compound & symmetry & system & theory & remark & result \\
\hline
cubic BaIrF$_{6}$ (barium iridium fluoride) & #225 & - & ML-DFT-r2SCAN & - & hole mass 13.4 m_e \\
monoclinic Rb$_{3}$PaCuAgTe$_{5}$S$_{3}$ & #10 & - & ML-r2SCAN+rVV10 & - & predicted band gap 0.45 eV \\
Fe(110) on top of SnO(001) & - & - & ML-r2SCAN+rVV10 with HSE06 band edges & this method failed a lab check & electron barrier -0.13 eV \\
SrF$_{2}$(111)/ThNi$_{2}$(0001) stack, coincidence cell 2 & - & - & ML-r2SCAN+rVV10 & this method failed a lab check & work of separation 0.80 J/m² \\
melt-quenched amorphous Ta-Si-Pb-O (cation ratio Ta:Si:Pb = 77:15:8) & - & - & ML-r2SCAN+rVV10 & a learned potential made the glass & formation energy -2.94 eV/atom \\
Ni6O5 & P4/mmm & (001) surface & ML-DFT-r2SCAN & - & surface energy 0.83 J/m2 \\
Ni3Sn & P42/n & (210) surface & ML-r2SCAN+rVV10 & - & work function 4.63 eV \\
Hf3Sc6Nb10Cu9Mo2 & Pmmn & - & ML-DFT-r2SCAN & - & bulk modulus 133 GPa \\
Al$_{0.625}$Ga$_{0.375}$As$_{0.875}$P$_{0.125}$/Ge heterojunction on GaAs(110) & - & - & ML-HSE06 + spin-orbit coupling & this method failed a lab check & hole barrier from the first layer into the second -1.06 eV \\
V$_{3}$B$_{2}$(100)/SiGe(110) stack & - & - & ML-r2SCAN+rVV10 & this method failed a lab check & work of separation 3.91 J/m² \\
Hf3AuC2 & P63/mmc & - & ML-DFT-r2SCAN & - & predicted band gap 0.00 eV \\
trigonal intermetallic SrLa$_{3}$Al$_{8}$ & #156 & (11$\bar{2}$0)-oriented surface & ML-DFT-r2SCAN & - & work function 3.61 eV \\
tetragonal intermetallic Ba$_{8}$RhNi$_{5}$ & #82 & Ni/Rh site exchange, charge: 0 & ML-DFT-r2SCAN & - & energy to exchange two nearby atoms 0.00 eV \\
NiCdIn4 & I4/mcm & - & ML-DFT-r2SCAN & without LO-TO splitting & top optical phonon 195 cm-1 \\
monoclinic TeCl & #12 & (0 0 1)-oriented surface & ML-r2SCAN+rVV10 & - & ionization energy 6.68 eV \\
orthorhombic intermetallic Pd$_{3}$Au$_{2}$Ga & #65 & - & ML-DFT-r2SCAN & - & plasma frequency 5.46 eV \\